crystal, space group, system, functional, remark, result
Zr(0001) bonded to O-terminated PtCoO2(01−11) (delafossite structure), -, -, ML-r2SCAN+rVV10, this method failed a lab check, ideal work of separation (W_sep) 5.08 J/m²
HfPt4, P4/m, -, ML-r2SCAN+rVV10, -, enthalpy of formation -0.91 eV per atom
SrLaSnS6, "Amm2, #38", -, ML-HSE06, -, estimated bandgap energy 0.55 eV
Al2Te2AsRh15W, "P4/mmm, #123", (001)-oriented surface, ML-r2SCAN, -, surface energy γ 0.56 J/m²
Ta2Pd9Ag, "Amm2, #38", (001)-oriented surface, ML-r2SCAN, -, work function Φ 4.54 eV
ordered Ga0.25Al0.75N, "P3m1, #156", -, ML-r2SCAN+rVV10, -, modulus of rigidity 128 GPa
NbPO5, P4/n, -, ML-r2SCAN, -, m_e* 1.73 mₑ
In0.5Al0.1875Ga0.3125As/Zn0.4375Cd0.5625S0.3125Te0.6875 on InP(110), -, -, ML-HSE06+SOC, this method failed a lab check, valence band lineup (In0.5Al0.1875Ga0.3125As measured from Zn0.4375Cd0.5625S0.3125Te0.6875) 0.02 eV
ZnMnTe2, "P-4m2, #115", -, ML-r2SCAN, -, clamped-ion permittivity ε_∞ computed with the r2SCAN functional 7.16
Cs6SO6, "R-3, #148", -, ML-r2SCAN, -, bulk modulus B_0 25.7 GPa
Pd3Te, "Cmcm, #63", (112)-oriented surface, ML-RPBE, -, RPBE ΔE_ads(*H) -0.15 eV
Sc2CBr2, R-3m, (10-14) surface, ML-r2SCAN+rVV10, -, surface energy γ 0.47 J/m²